Surrogate-model predictions

ZrO2 (P42/nmc), He migration by the interstitial mechanism, tetragonal, charge 0
functional: surrogate HSE06
migration barrier: 1.28 eV